| Formula | Symmetry | Method | Static dielectric constant ε0 |
|---|---|---|---|
| CoCrZn₂Ge₄O₁₂ | P-1 | ML-r2SCAN+U and HSE06 | 9.7 |
| Sr2PdGe2O8 | C2/m | ML-r2SCAN | 9.5 |
| Ir₆CrSc₁₇O₃₆ | P1 | ML-r2SCAN | 16.0 |
| IrZr₃Ba₄O₁₂ | C2/c | ML-r2SCAN | 36.7 |
| Mn3Br4Cl2F12 | P21/m | ML-r2SCAN+U+rVV10 and HSE06 | 8.0 |
| Sc₂CeRb₃S₆ | C2/m | ML-r2SCAN | 12.6 |
| Pt₂Cu₃Cd₃Li₄Na₃S₁₂ | Cm | ML-r2SCAN | 12.3 |
| Cs4NaRbGa2F12 | I-4 | ML-r2SCAN | 7.5 |
| MnCa₄O₅ | I-4 | ML-r2SCAN+rVV10, with HSE06's ε∞ | 9.8 |
| RuMoAgO₆ | P4₂/m | ML-r2SCAN and HSE06 | 23.3 |
| InAlLi₂Se₄O₁₆ | I-4 | ML-r2SCAN | 8.3 |
| NbCa₂N₃ | C2/c | ML-r2SCAN | 20.9 |
| Ga₂GeO₄ | Ama2 | ML-r2SCAN | 9.2 |
| Zr₂SiO₆ | P4₂/mnm | ML-r2SCAN | 28.6 |
| TiGeF₆ | P1 | ML-r2SCAN and HSE06 | 12.6 |
| Al₄MgSiP₆ | C222 | ML-r2SCAN and r2SCAN+rVV10 | 9.6 |